{"compound": "rhombohedral SrLa3Pt8", "space_group": "#160", "method": "ML-r²SCAN", "plasma frequency along the direction where it is highest [eV]": 3.46}
{"compound": "Hf2V2GeBN2", "space_group": "P2/m", "method": "ML-r²SCAN", "average imaginary part of the interband relative permittivity (800–2500 nm)": 38.0}
{"compound": "orthorhombic CsRuF4", "space_group": "#38", "method": "ML-r²SCAN", "net magnetization [T]": 0.015}
{"compound": "monoclinic MgV3Zn2Se2S4", "space_group": "#8", "method": "ML-r2SCAN+rVV10", "energy offset ΔE to the next same-spin valence band [eV]": 0.033}
{"compound": "triclinic Ca4MgZnCd2Se2S6", "space_group": "#1", "method": "ML-r2SCAN+rVV10 shifted to the HSE06 gap", "lowest photon energy with direct absorption coefficient α_dir ≥ 10 μm⁻¹ [eV]": 4.08}
{"compound": "C4H4ClN3", "space_group": "P21/c", "method": "ML-r2SCAN+rVV10", "vibrational Helmholtz free energy at 50 K [meV/atom]": 190.6}
{"compound": "trigonal ScPd2ZnRh2", "space_group": "#164", "method": "ML-r²SCAN", "interband contribution to ε2 at 1.5 eV": 25.3}
{"compound": "orthorhombic Cu3AsS2F10", "space_group": "#46", "method": "ML-r2SCAN+U+rVV10", "longitudinal wave velocity [km/s]": 3.25}
{"compound": "monoclinic TlCr2S4", "space_group": "#10", "method": "ML-r2SCAN+rVV10", "atomisation energy per atom including spin-orbit effects [eV per atom]": 3.91}
{"compound": "orthorhombic YIn7Ni14Pd2", "space_group": "#71", "method": "ML-r²SCAN", "reflectance at 450 nm [%]": 46.7}
{"compound": "amorphous Si62Zn38 oxide", "method": "ML-r2SCAN+rVV10", "remark": "a learned potential made the glass", "avg. CN of cations": 4.00}
{"compound": "tetragonal Nb5Mo4Te", "space_group": "#123", "method": "ML-r²SCAN", "interband contribution to ε2 at 5 eV": 17.2}
{"compound": "rhombohedral Bi2Sn3Se6", "space_group": "#166", "method": "ML-r2SCAN+rVV10 and r2SCAN", "highest infrared-active longitudinal optical mode frequency [1/cm]": 174}
{"compound": "rhombohedral Ba6In5Bi6As3O17", "space_group": "#166", "method": "ML-r2SCAN+rVV10", "band gap pressure coefficient [meV/GPa]": -38}
{"compound": "tetragonal Ba3V2O7", "space_group": "#139", "method": "ML-r2SCAN+U", "transverse sound velocity [km/s]": 3.12}
{"compound": "monoclinic Zr3C2N", "space_group": "#15", "method": "ML-r²SCAN", "elastic anisotropy (universal index)": 0.0108}
{"compound": "trigonal Ba4In5Pt2", "space_group": "#156", "method": "ML-r²SCAN", "reflectance at 633 nm [%]": 53.7}
{"compound": "monoclinic Sb4H4Cl6Ga2N2", "space_group": "#14", "method": "ML-r2SCAN+rVV10 shifted to the HSE06 gap", "optical anisotropy Δn in the long-wavelength limit": 0.140}
{"compound": "IrLiZn6", "space_group": "C2/m", "method": "ML-r2SCAN+rVV10", "estimated band gap with SOC [eV]": 0.00}
{"compound": "tetragonal Ca2RhPt3Ge4", "space_group": "#115", "method": "ML-r²SCAN", "elastic stiffness C12 [GPa]": 90}
{"compound": "orthorhombic Cd2ZnSe2S", "space_group": "#36", "system": "at 300 K", "method": "ML-r2SCAN+rVV10", "lattice thermal conductivity along the c axis [W m⁻¹ K⁻¹]": 5.4}
{"compound": "hexagonal Li3Ga2F9", "space_group": "#194", "system": "at 300 K", "method": "ML-r²SCAN", "v_median of heat-carrying phonons [km/s]": 2.76}
{"compound": "orthorhombic Ba4Al3WO12", "space_group": "#40", "method": "ML-r2SCAN+U", "density of states effective mass of holes [mₑ]": 5.7}
{"compound": "ZnSe/Zn0.625Cd0.375S0.8125Se0.1875 on Ge(110)", "method": "ML-HSE06 with spin–orbit coupling", "estimated bandgap of ZnSe [eV]": 2.30}